Values estimated by a neural network for real and hypothetical materials.

HgGa4P4Se (space group R3m, #160), antisite P on the Se sublattice (PSe); ML-hybrid DFT (HSE06) (remark: further charges may be stable); (-1/0) defect level above the top of the valence band: 0.32 eV
Zn2Ge3O8 (space group P4332), Zn on Ge's site; ML-DD-RSH-CAM (remark: further charges may be stable); (-1/0) defect level above the top of the valence band: 2.50 eV
Sr2Ga2Te5 (space group Pbca), Sr on Te's site; ML-DD-RSH-CAM (remark: further charges may be stable); (-1/0) defect level above the top of the valence band: 1.53 eV
Nb2Ir2GaSb (space group I-42d), N on Sb's site; ML-r2SCAN with HSE06 band edges (remark: further charges may be stable); (-1/0) defect level above the top of the valence band: 0.53 eV
B6O (hexaboron monoxide) (space group R-3m, #166), F replacing O (FO); ML-hybrid DFT (HSE06) (remark: further charges may be stable); (-1/0) defect level above the top of the valence band: 2.76 eV
Au3Bi4Sm3 (space group I-43d, cubic), magnesium substituting for samarium; ML-r2SCAN+rVV10 with HSE06 band edges (remark: further charges may be stable; 4f levels left out); (-1/0) defect level above the top of the valence band: 0.00 eV
MgGa3ON3 (space group P21, #4), Si replacing N (SiN); ML-r2SCAN with HSE06 band edges (remark: further charges may be stable); (-1/0) defect level above the top of the valence band: 2.15 eV
Ba2GaNbO6 (space group I4/m, #87), Ti replacing Nb (TiNb); ML-r2SCAN with HSE06 band edges (remark: further charges may be stable); (-1/0) defect level above the top of the valence band: 0.79 eV
SrGa2Ge2O8 (space group C2/c, #15), Zn replacing Ga (ZnGa); ML-r2SCAN with HSE06 band edges (remark: further charges may be stable); (-1/0) defect level above the top of the valence band: 2.05 eV
Cu2HgIn2S5 (space group P1, #1), Hg monovacancy (VHg); ML-r2SCAN with HSE06 band edges (remark: further charges may be stable); (-1/0) defect level above the top of the valence band: 0.04 eV
RaV2O6 (space group Pbcn), V on Ra's site; ML-DD-RSH-CAM (remark: further charges may be stable); (-1/0) defect level above the top of the valence band: 3.32 eV
Ca2ZnN2 (space group I4/mmm, #139), Li replacing Zn (LiZn); ML-hybrid DFT (HSE06) (remark: further charges may be stable); (-1/0) defect level above the top of the valence band: 0.14 eV
ordered CaGe0.5Si0.5N2 (space group I-4, #82), Al replacing Ge (AlGe); ML-r2SCAN with HSE06 band edges (remark: further charges may be stable); (-1/0) defect level above the top of the valence band: 0.81 eV
Ag3VSe4 (space group P-43m), Ag vacancy; ML-hybrid DFT (HSE06) (remark: further charges may be stable); (-1/0) defect level above the top of the valence band: 0.16 eV
AgZnGaTe3 (space group Cm, #8), N replacing Te (NTe); ML-DD-RSH-CAM (remark: further charges may be stable); (-1/0) defect level above the top of the valence band: 0.02 eV
Mg2ZnSe2S (space group Cmc21), Li on Zn's site; ML-DD-RSH-CAM (remark: further charges may be stable); (-1/0) defect level above the top of the valence band: 1.06 eV
Cd3BeTe4 (space group I-42m, #121), Li replacing Be (LiBe); ML-r2SCAN+rVV10 with HSE06 band edges (remark: further charges may be stable); (-1/0) defect level above the top of the valence band: 0.07 eV
wurtz-kesterite CZSiS, Ca replacing Zn (CaZn); ML-hybrid DFT (HSE06) (remark: further charges may be stable); (-1/0) defect level above the top of the valence band: 2.85 eV
SrCuAlTe3 (space group P21/m, #11), antisite Al on the Sr sublattice (AlSr); ML-r2SCAN+rVV10 with HSE06 band edges (remark: further charges may be stable); (-1/0) defect level above the top of the valence band: 0.57 eV
ZrO2 (zirconium(IV) oxide) (space group Pca21, #29), N replacing O (NO); ML-DD-RSH-CAM (remark: further charges may be stable); (-1/0) defect level above the top of the valence band: 2.96 eV
Cu2HgSnS4 (space group I-42m, #121), Cu monovacancy (VCu); ML-hybrid DFT (HSE06) (remark: further charges may be stable); (-1/0) defect level above the top of the valence band: 0.02 eV
SrInSnH (space group P3m1), H vacancy; ML-DD-RSH-CAM (remark: further charges may be stable); (-1/0) defect level above the top of the valence band: 0.44 eV
TiSiO4 (titanium orthosilicate) (space group F-43m, #216), Cr replacing Ti (CrTi); ML-hybrid DFT (HSE06) (remark: further charges may be stable); (-1/0) defect level above the top of the valence band: 3.96 eV
Y4C3 (space group I-43d, #220), B replacing C (BC); ML-r2SCAN with HSE06 band edges (remark: further charges may be stable); (-1/0) defect level above the top of the valence band: 0.14 eV